Estimates for ideal, clean interfaces

crystal	functional	remark	work of separation [J/m²]
ScRh$_{3}$(110) deposited on PdSb$_{2}$(110)	ML-predicted r2SCAN+rVV10	-	3.7
Ti$_{2}$GaC(10$\bar{1}$0) deposited on ScPt(110)	ML-predicted r2SCAN+rVV10	-	1.94
Fm-3m KH(100) on Pbam Bi2Al4O9(010)	ML-predicted r2SCAN+rVV10	-	0.43
NbSb$_{2}$(001) deposited on CdO(100)	ML-predicted r2SCAN+rVV10	this method failed a lab check: work of separation	2.15
CuAl$_{2}$(101) deposited on Ta(110)	ML-predicted r2SCAN+rVV10	-	3.69
Po(100) deposited on SrSn(010)	ML-predicted r2SCAN+rVV10	-	1.01
MnPd(110) deposited on Nd$_{2}$O$_{2}$Se(01$\bar{1}$1)	ML-predicted r2SCAN+rVV10	this method failed a lab check: work of separation	1.21
Pd$_{13}$Te$_{3}$(111) deposited on YCu$_{5}$(0001)	ML-predicted r2SCAN+rVV10	-	3.71
NiAl(110) on a CaO(110) substrate	ML-predicted r2SCAN+rVV10	this method failed a lab check: a work of adhesion's change between two substrates	1.62
BaSiO$_{3}$(001) deposited on PbSb$_{2}$O$_{6}$(11$\bar{2}$0)	ML-predicted r2SCAN+rVV10	-	1.11
YP(100) deposited on ThOS(001)	ML-predicted r2SCAN+rVV10	this method failed a lab check: work of separation	1.27
V$_{2}$C(110) deposited on K$_{2}$PdCl$_{4}$(001)	ML-predicted r2SCAN+rVV10	this method failed a lab check: work of separation	2.03
Pnnm Zr2Se(100) on Ibam Ba2ZnBi2(011)	ML-predicted r2SCAN+rVV10	this method failed a lab check: work of separation	1.08
Fd-3m LaMg2(111) on Pm-3m MgPd(100)	ML-predicted r2SCAN+rVV10	-	3.11
Y$_{2}$C$_{3}$(100) deposited on TaIr$_{3}$(100)	ML-predicted r2SCAN+rVV10	-	3.37
ScAlN$_{2}$(010) [wurtzite (10-10)] deposited on SiC$_{2}$N$_{4}$(110)	ML-predicted r2SCAN+rVV10	-	0.83
MnIr(112) deposited on AgGaS$_{2}$(110)	ML-predicted r2SCAN+rVV10	this method failed a lab check: work of separation	2.01
BaAg$_{5}$(0001) deposited on NbGe$_{2}$(0001)	ML-predicted r2SCAN+rVV10	-	1.95
Ga(111) deposited on TaC(100)	ML-predicted r2SCAN+rVV10	-	1.47
Fm-3m LaBi(100) on R-3m PtTe(0001)	ML-predicted r2SCAN+rVV10	-	0.79
Pmmn TaNi3(001) on Im-3m Mo(110)	ML-predicted r2SCAN+rVV10	-	4.9
I4/mmm In(101) on P63/mcm Hf5Si3(0001)	ML-predicted r2SCAN+rVV10	-	2.55
Fe(110) on KBr(110) (rock salt structure)	ML-predicted r2SCAN+rVV10	this method failed a lab check: a work of adhesion's change between two substrates	0.5
TaRu(101) deposited on LuVO$_{4}$(100)	ML-predicted r2SCAN+rVV10	this method failed a lab check: work of separation	1.82
Fm-3m Co2MnAl(111) on F-43m GaAs(111)B	ML-predicted r2SCAN+rVV10	this method failed a lab check: work of separation	3.05
ZnSiN$_{2}$(120) deposited on Li$_{3}$PO$_{4}$(100)	ML-predicted r2SCAN+rVV10	-	1.99
ZrC(100) deposited on Co$_{2}$B(110)	ML-predicted r2SCAN+rVV10	-	4.28
BeO(10$\bar{1}$0) deposited on YNiBi(110)	ML-predicted r2SCAN+rVV10	-	0.91
LaTe(100) deposited on DyH$_{2}$(111)	ML-predicted r2SCAN+rVV10	-	0.96
FeB(210) deposited on CoGe(001)	ML-predicted r2SCAN+rVV10	-	3.48
CuZn(110) on Ti-ended Ti2SC(0001) (211 MAX structure)	ML-predicted r2SCAN+rVV10	this method has passed no lab check, and failed one on pairs that react	3.76
Pm(0001) deposited on Nb$_{2}$B$_{3}$(010)	ML-predicted r2SCAN+rVV10	-	3.1